# Approximate values from a learned model

Q: What does ML-r2SCAN+rVV10 give for a neutral Va_O center in BNaO4Zn2 (I-42m, tetragonal) (O-rich limit)?
A: The formation energy E_f is 5.12 eV.

Q: What does ML-r2SCAN give for a neutral Va_P center in CrP2S7Tl (C2, monoclinic) (P-rich limit)?
A: The formation energy E_f is 2.81 eV.

Q: What does ML-r2SCAN give for a neutral Va_Ca center in CaO24Ti4V6 (R-3, rhombohedral) (Ca-rich limit)?
A: The formation energy E_f is 10.59 eV.

Task: estimate the ML-r2SCAN result for a neutral Va_Si center in Fe3La2Si4 (Cmcm, orthorhombic) (Si-rich limit).
Answer: formation energy E_f 2.05 eV

Task: estimate the ML-r2SCAN result for a neutral In vacancy in InCu2Sn (P-1) (In-rich).
Answer: formation energy E_f 0.68 eV

Task: estimate the ML-r2SCAN result for a neutral Va_Zr center in PdZnZr (P4mm, tetragonal) (Zr-rich limit).
Answer: formation energy E_f 2.22 eV

Task: estimate the ML-r2SCAN result for a neutral Va_H center in Al6H3LiO12Sn (R3m, rhombohedral) (H-rich limit).
Answer: formation energy E_f 0.53 eV

Task: estimate the ML-r2SCAN result for a neutral Va_Nd center in CaNd2Os3Si9 (Fmm2, orthorhombic) (Nd-rich limit).
Answer: formation energy E_f 5.32 eV

Task: estimate the ML-r2SCAN+rVV10 result for a neutral Va_Cd center in CdTe (Pnma, orthorhombic) (Cd-rich limit).
Answer: formation energy E_f 1.79 eV

Q: What does ML-r2SCAN give for a neutral Va_Al center in AlC3Cr2Fe2 (P63/mmc, hexagonal) (Al-rich limit)?
A: The formation energy E_f is 2.23 eV.

Task: estimate the ML-r2SCAN result for a neutral Y vacancy in YGaSi7Ir10Rh2 (Cmmm) (Y-rich).
Answer: formation energy E_f 4.34 eV

Q: What does ML-r2SCAN give for a neutral Va_Ag center in Ag3InZr (Cmcm, orthorhombic) (Ag-rich limit)?
A: The formation energy E_f is 0.75 eV.

Task: estimate the ML-r2SCAN result for a neutral Va_N center in GaHfNTi (P-3m1, trigonal) (N-rich limit).
Answer: formation energy E_f 4.67 eV

Q: What does ML-r2SCAN give for a neutral Va_N center in Br3Ca12NSn4 (P63/mmc, hexagonal) (N-rich limit)?
A: The formation energy E_f is 3.64 eV.

Q: What does ML-r2SCAN give for a neutral Va_Mn center in Ga5GeMn4Pt10SiSr3 (R3m, rhombohedral) (Mn-rich limit)?
A: The formation energy E_f is 1.02 eV.

Q: What does ML-r2SCAN give for a neutral Va_Pd center in Ga2PdSc (Cmcm, orthorhombic) (Pd-rich limit)?
A: The formation energy E_f is 2.39 eV.

Q: What does ML-r2SCAN give for a neutral Va_Zn center in CuNiZn6 (I4/mmm, tetragonal) (Zn-rich limit)?
A: The formation energy E_f is 0.34 eV.

Task: estimate the ML-r2SCAN+rVV10 result for a neutral Va_I center in ordered NaI0.25Br0.75 (Cmmm, orthorhombic) (I-rich limit).
Answer: formation energy E_f 3.99 eV

Q: What does ML-r2SCAN give for a neutral Cd vacancy in W8CdZn (C2/m) (Cd-rich)?
A: The formation energy E_f is 0.94 eV.

Task: estimate the ML-r2SCAN result for a neutral Va_Se center in AlLa2NaSe5 (I4/mcm, tetragonal) (Se-rich limit).
Answer: formation energy E_f 2.87 eV

Q: What does ML-r2SCAN give for a neutral Va_P center in C7H12NO5P (P-1, triclinic) (P-rich limit)?
A: The formation energy E_f is 7.62 eV.

Q: What does ML-r2SCAN+rVV10 give for a neutral Va_Te center in CdRbSbTe3 (Cmcm, orthorhombic) (Te-rich limit)?
A: The formation energy E_f is 1.57 eV.

Task: estimate the ML-r2SCAN result for a neutral Va_Ca center in Ca3Ga8MgO16 (Pm, monoclinic) (Ca-rich limit).
Answer: formation energy E_f 9.82 eV

Task: estimate the ML-r2SCAN+U result for a neutral Va_Rh center in MoO7RhV (P-1, triclinic) (Rh-rich limit).
Answer: formation energy E_f 4.81 eV

Task: estimate the ML-r2SCAN result for a neutral Va_O center in Fe2O6Sr (P-31m, trigonal) (O-rich limit).
Answer: formation energy E_f 1.48 eV

Task: estimate the ML-r2SCAN result for a neutral Ca vacancy in Ca3MgCu (P21/m) (Ca-rich).
Answer: formation energy E_f 1.18 eV

Task: estimate the ML-r2SCAN result for a neutral O vacancy in LaBi3Ru4O12 (Im-3) (O-rich).
Answer: formation energy E_f 3.64 eV

Q: What does ML-r2SCAN+rVV10 give for a neutral Va_O center in ZnHfF6·4H2O (P21/c, monoclinic) (O-rich limit)?
A: The formation energy E_f is 4.20 eV.

Q: What does ML-r2SCAN+rVV10 give for a neutral Va_Se center in Ca2P2Se6 (R-3, rhombohedral) (Se-rich limit)?
A: The formation energy E_f is 1.33 eV.

Task: estimate the ML-r2SCAN result for a neutral Va_N center in MgN (Fm-3m, cubic) (N-rich limit).
Answer: formation energy E_f -0.11 eV

Task: estimate the ML-r2SCAN+rVV10 result for a neutral Va_Se center in Mg2P2Se6 (R-3, rhombohedral) (Se-rich limit).
Answer: formation energy E_f 1.31 eV

Q: What does ML-r2SCAN+U give for a neutral O vacancy in Cu5ScO4 (P2/c) (O-rich)?
A: The formation energy E_f is 3.47 eV.